ML estimates for known or invented materials

La2Si (No. 62); ML-DFT (r2SCAN); cohesion energy 4.75 eV per atom